Please note that all values here are machine-learned estimates of the indicated method's results, not actual calculations or measurements. Some random noise has been added.

Density functional theory with ML-r2SCAN puts the segregation energy (final minus initial energy as the dopant leaves the semiconductor interior for the best interface site) for Te substituting for Si where Ru meets Si(110) (remark: an idealized interface) at -2.0 eV.
As for S on the Si sublattice where Ba meets SiGe(110) (remark: an idealized interface), the segregation energy (energy change on moving the dopant from inside the semiconductor to its most stable interface site) with ML-r2SCAN comes out at -3.42 eV.
In this work, the dopant segregation energy (best interface site relative to the semiconductor interior, negative if the interface is preferred) for an interface between CoSi and Si(111) containing an interstitial vanadium atom (remark: an idealized interface) at the ML-r2SCAN level is -1.8 eV.
The value we adopt for the ML-r2SCAN segregation energy per atom (most stable interface position minus a position inside the semiconductor) of one Ag atom in an interstitial position at the interface between V (bcc) and SiGe(110) (remark: an idealized interface) is -2.0 eV.
This section concerns Pd at an interstitial site sitting between the Sr film and the Si(001) surface (remark: an idealized interface), whose segregation energy (dopant energy at the best interface site minus that inside the semiconductor) in ML-r2SCAN is about -2.2 eV.
Evaluating the interfacial segregation energy for one Nb atom in an interstitial position placed at the ScNiSi-on-Si(111) interface (remark: an idealized interface) with ML-r2SCAN gives -0.5 eV.
As for an interstitial Zn atom sitting between the BaSi6 film and the Si(001) surface (remark: an idealized interface), the dopant segregation energy (positive if the dopant prefers the semiconductor interior to every interface site) with ML-r2SCAN comes out at about -1.5 eV.
For NbPt2 on Si(110) with Se substituting for Si at the interface (remark: an idealized interface), the ML-r2SCAN segregation energy per dopant atom is about -2.5 eV.
Result for a single Mo interstitial at the junction of IrSi and SiGe(001) (remark: an idealized interface), ML-r2SCAN level, dopant segregation energy: -2.1 eV.
Using ML-r2SCAN, we find that the segregation energy (energy change on moving the dopant from inside the semiconductor to its most stable interface site) for C on a host lattice site at the Li (bcc)/Si(111) interface (remark: an idealized interface) is -0.7 eV.
In this work, the segregation energy per dopant atom for As at a site normally held by Ge in the interfacial region of Pb (fcc)/Ge(001) (remark: an idealized interface) at the ML-r2SCAN level is about -1.6 eV.
If ML-r2SCAN is used for a single Si atom replacing Ge at the boundary between Ge(110) and a film of V3Pt (relaxed from COD 1538794) (remark: an idealized interface), the resulting interfacial segregation energy (energy at the preferred interface site, taking the semiconductor interior as zero) is 0.08 eV.
In ML-r2SCAN, the energy of segregation (dopant at the optimal interface site minus dopant in the semiconductor) associated with an extra Fe atom between lattice sites where Ni meets Si(001) (remark: an idealized interface) is -2.6 eV.
Our ML-r2SCAN estimate of the best-site segregation energy for an interstitial Ag atom placed at the Er5Si3-on-Si(001) interface (remark: an idealized interface) is -3.0 eV.
